Be1 Ir1 Sb4 Sr2 (I$\bar{4}$m2, #119) by ML-r2SCAN+rVV10 → rms Fermi velocity 6.38 ×10⁵ m/s
Au1 Na2 Sn2 (I4$_1$/amd, #141) by ML-r2SCAN → reflectance (450 nm) 47.3 %
Ni2 Rh1 Sc1 (I4/mmm, #139) by ML-r2SCAN → highest plasma frequency 4.62 eV
Na1 P1 Rb2 (P6$_3$/mmc, #194) by ML-HSE06 → predicted least direct gap with spin-orbit coupling 0.89 eV
ZnZrCo4P4 (P4/mmm) by ML-r2SCAN → longitudinal sound speed 6.72 km/s
Bi1 F6 Li1 (P2$_1$3, #198) by ML-r2SCAN → vibrational free energy (100 K) 48.0 meV/atom
Cu2 La1 O2 Sc1 Se2 (P4mm, #99) by ML-r2SCAN → electron density of states mass 2.67 m_e
MgPd4Rh (F-43m) by ML-r2SCAN → wavelength (dip in reflectance) 461 nm
Y3Mn2Zr7 (R-3m) by ML-r2SCAN (remark: probably metallic, and in good metals electrons carry most of the heat) → minimum lattice thermal conductivity 0.633 W/(m K)
Au1 Pd4 V2 (C2/m, #12) by ML-r2SCAN → elastic constant (C13) 115 GPa
As1 C1 Nb2 (P6$_3$/mmc, #194) by ML-r2SCAN → interband ε2 (5 eV) 11.9
F5 Hf1 Li1 (P2$_1$/c, #14) by ML-r2SCAN shifted to the HSE06 gap → refractive index at 589 nm 1.51
B2 Mg1 Ti3 (P6/mmm, #191) by ML-r2SCAN → cohesive energy 5.17 eV/atom
Gd2 O4 Ra1 (Pnma, #62) by ML-r2SCAN → hole mass (along c) 5.1 m_e
Al5 Ni4 Pt1 (P4/mmm, #123) by ML-r2SCAN → elastic constant (C33) 226 GPa
BiAgTe2 (P-3m1) by ML-r2SCAN+rVV10 shifted to the HSE06 gap → refractive index at long wavelengths 5.00
emplectite (BiCuS$_2$) by ML-r2SCAN+rVV10 and r2SCAN → strongest infrared line 199 cm-1
Cr2Sb2O11 (R32) by ML-r2SCAN+U shifted to the HSE06 gap → efficiency of an ideal solar cell 0.5 μm thick by direct absorption 1.4 %
Al3 As4 P3 S18 (I$\bar{4}$, #82) by ML-HSE06 → predicted least direct gap 3.13 eV
O2 Rb1 Tm1 (P6$_3$/mmc, #194), at a temperature of 300 K by ML-r2SCAN → lattice thermal conductivity (c) 5.5 W/(m K)
Ba1 O6 Ru1 Ta1 (P312, #149) by ML-r2SCAN → elastic constant (C33) 102 GPa
Al4 Hf1 Ti2 (I4/mmm, #139) by ML-r2SCAN → sunlight absorbed by an opaque piece 45.5 %
GeI2 (Fddd) by ML-r2SCAN+rVV10 and r2SCAN → electron polaron mass 0.54 m_e
C$_{16}$H$_{26}$B$_2$N$_2$O$_8$ (P1, #1) by ML-r2SCAN+rVV10 shifted to the HSE06 gap → birefringence at 589 nm 0.214